# Estimates from a network trained on simulations for materials that may not exist (not calculations)

We ran ML-r2SCAN on a learned potential's paths on migration of the Ge vacancy in ScNi9Ge2 (P4/mmm, No. 123) (path: the easiest) and found that its migration barrier is 1.80 eV.

We ran ML-HSE on Ba2Sr4Bi4P3Pt3 (R-3m, No. 166) and found that its predicted band gap is 0.00 eV.

We ran ML-r²SCAN on Ca2AcCo2H11 (Cm) and found that its hole mass is 6.4 m_e.

When the Cd(0001)/ZnTiO3(0001) interface is calculated with ML-r2SCAN+rVV10 (remark: this method failed a lab check), the work of separation is 0.79 J/m².